# Neural-network predictions for possibly hypothetical materials

orthorhombic MgSbO2F [Cmcm], v_F, in the growth regime where the defect forms most readily | ML-r2SCAN with HSE06 band edges (remark: further charges may be stable) | ΔHf (EF = E_VBM + Eg/2): 1.19 eV
trigonal ordered Cd0.5Zn0.5Te [P3m1], Co_Zn | ML-r2SCAN+rVV10 with HSE06 band edges (remark: further charges may be stable) | charge-state transition level (+/0) referenced to the VBM: 0.01 eV
monoclinic Tl6Pu2Y4Te3Se9 [C2/m] | ML-r2SCAN+rVV10 | shear modulus G: 20.2 GPa
NdAg2Ge2 [I4/mmm] | ML-DFT-r2SCAN | shear modulus G: 47.3 GPa
triclinic actinium oxide (Ac2O3) [P1] | ML-DFT-HSE06 | predicted Eg: 4.27 eV
monoclinic FeCuLi2O4 [P2/m] | ML-r2SCAN+U (remark: without LO-TO splitting) | maximum zone-center phonon frequency (no LO-TO splitting): 598 cm-1
cubic PdRhMgSb [F-43m] | ML-DFT-r2SCAN | unscreened plasma frequency: 5.90 eV
monoclinic Eu3Si4P6(013) surface [P21/m] | ML-BEEF-vdW, on RPBE's structures | E_ads(H) from BEEF-vdW: -0.34 eV
orthorhombic rubidium cadmium chloride (RbCdCl3) [Pnma] | ML-r2SCAN+rVV10 | electron effective mass m*: 0.45 m₀
hexagonal Sn3PtLa4O13 [P63] | ML-r2SCAN+U | effective mass of holes: 7.9 m₀
Ca2Ni3PtAs4 [P-4m2] | ML-DFT-r2SCAN | compression modulus: 111 GPa
ML MoSSe (S side down)/Ti2CCl2 | ML-r2SCAN+rVV10 | work per unit area to rigidly separate the interface: 0.30 J/m^2
cubic RhMn3 [Pm-3m], Rh–Mn antisite pair, charge: 0 | ML-DFT-r2SCAN | formation energy of a close antisite pair: 0.59 eV
V3Pd on AlN(0001) | ML-r2SCAN with HSE06 band edges (remark: this method failed a lab check) | ΦBn: 2.59 eV
SrS(100)/La2SiO5(100) heterostructure | ML-r2SCAN+rVV10 with HSE06 band edges | valence band discontinuity ΔEv (positive if higher in SrS): 1.61 eV
orthorhombic AcCa5GeSbN2(120) surface [Pmmm] | ML-DFT-r2SCAN | WF: 2.37 eV
monoclinic GdCOB (Ca4GdO(BO3)3) [Cm], calculated at 300 K | ML-DFT-r2SCAN | isotopically pure κph: 1.45 W/mK
monoclinic Ag2B2TeSe3(10-1) surface [Cm] | ML-DFT-r2SCAN | γ_surf: 0.19 J/m^2
monoclinic RuAgLa4Ca16 [P2/m] | ML-DFT-r2SCAN | compression modulus: 19.2 GPa
a-P0.8Ga0.2O2.3 on InAlAs2 | ML-r2SCAN with hybrid band edges (remark: a learned potential made the glass; this method failed a lab check) | conduction band discontinuity ΔEc (positive if higher in P0.8Ga0.2O2.3): 3.11 eV
CaTiO3(100) with a RuAl(110) overlayer | ML-r2SCAN+rVV10 with HSE06 band edges | ΦBn: 0.19 eV
CuPd(110) on YF3(001) (β-YF3 structure) | ML-r2SCAN+rVV10 with HSE06 band edges | ΦBn: 4.82 eV
In0.375Al0.5625Ga0.0625As0.25Sb0.75/GaSb on GaSb(001) | ML-HSE06 + spin-orbit coupling (remark: this method failed a lab check) | conduction band discontinuity ΔEc (positive if higher in GaSb): -0.19 eV
glassy (P2O5)0.325(TiO2)0.397(SiO2)0.278 | ML-DFT-r2SCAN (remark: a learned potential made the glass) | static dielectric constant: 8.1